Properties predicted by machine learning for known or invented materials

Crystal & Space group & Functional & Result \\
\hline
SnMg2SiP4 & No. 20 & ML-r2SCAN, quasi-harmonic to first order & average linear CTE at 300 K (r2SCAN) 4.2 10⁻⁶/K \\
SnAl2HgAs4 & No. 121 & ML-r2SCAN+rVV10 & isotopically pure average lattice thermal conductivity at 300 K (r2SCAN, BTE) 5.5 W/(m K) \\